- AgHg2AlTe4 (space group I-42m, #121), aluminum vacancy (V_{Al}): ML-HSE06 (remark: further charges may be stable) ε(0/-) − Ev 0.32 eV
- Sr2MnS3 (space group Pnma): ML-r2SCAN (remark: without LO-TO splitting) highest phonon wavenumber at q = 0 (without LO–TO splitting) 328 1/cm
- LiCl(100) [Fm-3m]/K2MgH4(001) [I4/mmm]: ML-r2SCAN+rVV10 (remark: this method failed a lab check) work of separation 0.27 J m⁻²
- Ge3Si (space group P-4m2), (101) surface: ML-r2SCAN+rVV10 ionization potential (IP) 5.00 eV
- bilayer BiCuP2S6: ML-r2SCAN+rVV10 (remark: this method failed a lab check) work of separation 0.262 J m⁻²
- Y2HfAg3 (space group P4/mmm, #123): ML-r2SCAN bulk modulus K 85 GPa
- Pt3Sn(111) in contact with Y2Si2O7(110): ML-r2SCAN+rVV10 (remark: this method failed a lab check) work of separation 0.97 J m⁻²
- Hf14Sc8TiIn7N8(20-1) surface (space group C2/m, #12): ML-r2SCAN work function φ 3.97 eV
- CdZn2S3 (space group Cmc21, #36), temperature: 300: ML-r2SCAN Tr(κL)/3 of the isotopically pure material at 300 K (BTE, r2SCAN functional) 12.0 W/m-K
- ThNi2S2C (space group R-3m, #166): ML-r2SCAN bulk resistivity at room temperature 56 μΩ·cm
- SnC6As2H18Cl4 (space group P21/c, #14): ML-r2SCAN r2SCAN electronic dielectric constant 3.09
- glassy GaTiZnGeOx (Ga:Ti:Zn:Ge = 66:14:11:9): ML-r2SCAN+rVV10 (remark: a learned potential made the glass) mass density ρm 4.96 g/cm^3
- amorphous SiO2/HfO2 stack with an oxide layer whose cations are 75% germanium and 25% europium: ML-r2SCAN (remark: a learned potential made the glass; this method failed a lab check; the HfO2 is largely crystalline) Vth change -0.176 V
- CaYNbVO6 (space group Pc, #7): ML-r2SCAN+U average electron effective mass 4.1 mₑ
- MnTaS4 (space group C2/m): ML-r2SCAN+rVV10 formation energy from the elements -0.98 eV atom⁻¹
- bilayer SnAs2Se4: ML-r2SCAN+rVV10 (remark: this method failed a lab check) work of separation 0.329 J m⁻²
- amorphous Si84La10Al6 oxide: ML-r2SCAN+rVV10 (remark: a learned potential made the glass) Young's modulus (Y) 66 GPa
- Ba2Rh5P (space group I4mm, #107): ML-r2SCAN bulk modulus K 95 GPa
- NaI(100) [Fm-3m]/TiCoSb(110) [F-43m] heterojunction, lattice match 3: ML-r2SCAN+rVV10 with HSE06 band edges VBM of the film relative to the substrate -2.84 eV
- NiS(10-11) [R3m]/AlNbO4(20-1) [C2/m], lattice match 4: ML-r2SCAN+rVV10 (remark: this method failed a lab check) work of separation 0.55 J m⁻²
- Zr3Zn2 (space group P4/mmm, #123): ML-r2SCAN bulk modulus K 107 GPa
- TiSnF6 (space group R-3, #148): ML-HSE06 optical permittivity ε_opt 2.78
- ScPt2Ge (space group P63/mmc): ML-r2SCAN plasma frequency ωp 4.44 eV
- Sr6Zn4Fe3Ni6Au15 (space group P-3m1), neutral Fe vacancy, Fe-rich: ML-r2SCAN formation energy E_f 0.30 eV